crystal  space group  case  theory  ionization potential [eV]
Sr3As2S8  R-3c  (0001) surface, from the bulk band edges  ML-r2SCAN+rVV10  5.25
monoclinic Al₄As₆Se₆Te₉  #14  (001) facet, from the bulk band edges  ML-r2SCAN+rVV10  5.28